Estimates for ideal, clean interfaces

Crystal & Functional & Ideal work of separation [J/m²] \\
\hline
PrOI(001) grown on CsF(110) & estimated r2SCAN+rVV10 & 0.2 \\